# Properties predicted by machine learning for known or invented materials

amorphous Sb14Se11Ge8S67
functional: ML-r2SCAN+rVV10
remark: a learned potential made the glass
density (d): 3.15 g/cm^3

Cu(111)–1L-ZrSe2 interface
functional: ML-r2SCAN+rVV10
unrelaxed W_sep: 1.04 J m⁻²